Formula, Space group, Theory, Widest phonon gap [cm-1]
Hf2Nb8C9, "C2/m, #12", ML-DFT (r2SCAN), 181
SrP2O6, "P21/c, #14", ML-DFT (r2SCAN), 90